Estimates for ideal, clean interfaces

LaGa₂ (0001) [P6/mmm] on top of PbTi₃O₇ (001) [P2₁/m] by ML-r²SCAN+rVV10 (remark: this method failed a lab check: work of separation) → ideal work of separation (W_sep) 2.5 J/m^2
TiB₂ (101̄2) [P6/mmm] on top of NdSF (001) [P4/nmm] by ML-r²SCAN+rVV10 (remark: this method failed a lab check: work of separation) → ideal work of separation (W_sep) 1.9 J/m^2
AuBr (001) [P4₂/ncm] on top of CuGaO₂ (011̄2) [R3̄m] by ML-r²SCAN+rVV10 → ideal work of separation (W_sep) 0.3 J/m^2
TaO₂ (110) [P4₂/mnm] on top of Ni₃N (112̄1) [P6₃22] by ML-r²SCAN+rVV10 → ideal work of separation (W_sep) 2.1 J/m^2